BaCeSnTe5 in P2/m; ML-r2SCAN+rVV10; predicted bandgap energy: 0.00 eV
a-GaSe (atomic ratio Ga:Se = 30:70); ML-r2SCAN+D3 (remark: a learned potential made the glass); energy of formation (E_form): -0.39 eV/atom
I-42m Cu2CdSiTe4(110) on Pm-3m BaSnO3(100); ML-r2SCAN+rVV10 (remark: this method failed a lab check); work of separation: 0.80 J/m2
Na4V2Se7 in Cm; ML-r2SCAN+rVV10; electron band mass: 2.35 m₀
monoclinic CsTlHgS2 in P2/c, No. 13; ML-r2SCAN and r2SCAN+rVV10; ε_∞: 5.40
orthorhombic Ti6CuGe3O19 in Pmm2, No. 25; ML-r2SCANh; ε_∞: 5.19
Y5Al2Bi2 in Cmce, (021) surface; ML-r2SCAN; E_ad of H using r²SCAN: -1.02 eV
monoclinic calcium plumbate in Pc, No. 7; ML-r2SCAN; shear modulus of elasticity: 51 GPa